Rough figures, taken from calculations and perturbed at random.

Within the approximate HSE06 approximation, the transition level ε(0/−2) measured from the VBM for a defect pair of a Zr-for-Hf substitution and a native O interstitial in o-HfO2 (Pca2_1, #29) takes the value about 1.68 eV.
Result for Mg on Si's site next to S on O's site in α-quartz SiO2 (P3221), approximate r2SCAN level, transition level ε(−1/−2) measured from the VBM: 3.33 eV.
For a defect pair of a B-for-Be substitution and a F-for-O substitution in alpha-BeO (remark: B_Be–F_O(-3) can rearrange into a lower defect; B_Be–F_O can rearrange into a lower defect), the transition level ε(−2/−3) measured from the VBM expected from approximate r2SCAN is 7.1 eV.
What does approximate r2SCAN give for the transition level ε(+3/+2) measured from the VBM of N on O's site in HfZrO4 (Pc, an ordered alloy)? 0.3 eV.
Approximate PBE0 | a defect pair of a N-for-O substitution and a Zn antisite on the Ga site in indium gallium zinc oxide (InGaZnO4) (P2/m, #10, an ordered alloy) (remark: N_O–Zn_Ga(+3) may not be converged; the host may rearrange around N_O–Zn_Ga(+2)) | transition level ε(+3/+2) measured from the VBM | 1.86 eV
The approximate r2SCAN number for the transition level ε(+3/0) measured from the VBM of a defect pair of a F-for-O substitution and a N-for-O substitution in monoclinic O2Zr (P2_1/c, #14) is 0.83 eV.
Method: approximate PBE0; property: transition level ε(−1/−2) measured from the VBM; structure: a defect pair of an Al-for-Si substitution and a B-for-Si substitution in N2OSi2 (Cmc2_1, #36); value: about 2.9 eV.
The approximate r2SCAN number for the transition level ε(0/−2) measured from the VBM of a defect pair of a Be-for-Al substitution and H at an interstitial site in B3 AlAs (remark: Be_Al–H_i(-2) is lower with its parts further apart) is about 1.26 eV.
